Estimated by a model fitted to DFT

{"compound": "CuAu-type InGaAs2", "system": "Si occupying one In site in the first coordination shell of the K interstitial, an ordered alloy", "method": "ML-estimated HSE06", "binding energy (positive if they attract) (between neutral defects) [eV]": -0.3}
{"compound": "zinc-blende GaSb", "space_group": "F-43m", "system": "Be occupying one Ga site in the first coordination shell of N at a site normally held by Sb", "method": "surrogate HSE06", "binding energy with pair and constituents neutral [eV]": 0.01}
{"compound": "3C-GaP", "system": "extra F atom between lattice sites in the first coordination shell of a single Cl interstitial", "method": "ML-estimated HSE06", "energy lowering upon pairing, Cl_i(0) + F_i(-1) → Cl_i–F_i(-1) [eV]": 0.56}
{"compound": "diamond-cubic Ge", "space_group": "Fd-3m", "system": "W at a site normally held by Ge next to Sb at a site normally held by Ge", "method": "ML-estimated HSE06", "binding energy (positive if they attract) (between neutral defects) [eV]": 0.38}
{"compound": "corundum (Al2O3)", "system": "one Br atom in place of a host O atom paired with a single Fe atom replacing Al at nearest-neighbour distance", "method": "surrogate HSE06", "binding energy (positive if they attract) (between neutral defects) [eV]": 4.66}
{"compound": "diamond cubic Si", "space_group": "Fd-3m", "system": "Cr_i-Ni_i pair", "method": "surrogate HSE06", "binding energy of the complex formed via Cr_i(+1) + Ni_i(0) → Cr_i–Ni_i(+1) [eV]": 0.22}
{"compound": "monoclinic HfO2", "space_group": "P21/c", "system": "Mn_Hf substitutional defect paired with an interstitial Li atom at nearest-neighbour distance", "method": "ML-HSE06", "binding energy (Fermi level at the conduction band's bottom) [eV]": 1.2}
{"compound": "4H-SiC", "system": "titanium at a silicon site paired with a C_i interstitial", "method": "estimated HSE06", "Fermi-level-dependent binding energy at the conduction band's bottom [eV]": 1.39}